This document contains no calculations or measurements, only machine-learned estimates of what each named method would give. Some random noise has been added.

System: the complex formed by oxygen at the tellurium position and silicon at the cadmium position in cadmium telluride (CdTe); functional: ML-HSE06; binding energy (positive if they attract) (between neutral defects): 1.5 eV.
With ML-HSE06, the binding energy of the complex (energy cost of separating the pair) for neutral pair from neutral constituents for Ce-site Ag next to O-site Sb in fluorite CeO2 is about 4.01 eV.
If you need the pairing energy for neutral pair from neutral constituents (energy cost of separating the pair) for the (H(i)–W(Cu)) defect complex in cubic Cu2O (Pn-3m, cubic), ML-HSE06 gives about 1.8 eV.
Note on the (Ba$_\text{Sn}$–Au$_\text{i}$) defect complex in cassiterite (SnO$_2$): binding energy (positive if they attract) (between neutral defects) with ML-HSE06 is 2.6 eV.
The ML-HSE06 prediction for the binding energy (positive if they attract) (between neutral defects) of the complex formed by substitutional vanadium on the cerium site and interstitial palladium in ceria (CeO₂) is 3.2 eV.
Method: ML-HSE06; property: binding energy (positive if they attract) (between neutral defects); structure: vanadium on Si's site next to interstitial Pt in 3C-SiC (F-43m); value: 1.7 eV.
Evaluating the binding energy (positive if they attract) (between neutral defects) for the (Feᵢ + Al_B) complex in h-boron nitride (P6₃/mmc) with ML-HSE06 gives 1.74 eV.
Using ML-HSE06, we find that the E_b (neutral pair from neutral constituents, energy cost of separating the pair) for F on N's site next to S on N's site in BN (F-43m) is 1.43 eV.
For reference, the ML-HSE06 complex binding energy for neutral defects (isolated defects minus complex) for the Cu–Sb complex (Cu<sub>i</sub>–Sb<sub>O</sub>) in α-stannous oxide is about 0.7 eV.
Next is the Al-Ca pair (Al_i–Ca_Ti) in anatase (TiO2), where ML-HSE06 puts the binding energy (neutral defects, positive means attraction) at 4.62 eV.
The ML-HSE06 value of the binding energy (positive if they attract) (between neutral defects) for Ga on Ge's site next to interstitial Ru in rutile GeO2 (P42/mnm) is 3.43 eV.
ML-HSE06 predicts the complex binding energy (isolated defects minus complex) for neutral pair from neutral constituents for the C-Sn pair (CO–SnN) in sinoite (disilicon dinitride oxide) to be 1.81 eV.
The ML-HSE06 functional places the binding energy (isolated defects minus complex) for neutral defects for a pair made of selenium at the oxygen position and a nitrogen interstitial in cubic Y2O3 (Ia-3) at 0.5 eV.
Method: ML-HSE06; property: binding energy (positive if they attract) (between neutral defects); structure: a vacancy of Cu next to interstitial Cu in Cu2O (Pn-3m); value: 3.4 eV.
The ML-HSE06 prediction for the pair binding energy (neutral pair from neutral constituents, energy released on pairing) of Mo on In's site next to interstitial B in CuAu-I ordered InGaAs2 (P-4m2, an ordered alloy) is 1.3 eV.
The ML-HSE06 value of the pair binding energy for neutral pair from neutral constituents (positive means attraction) for interstitial Au next to interstitial B in β-Ga2O3 (C2/m) is 0.8 eV.
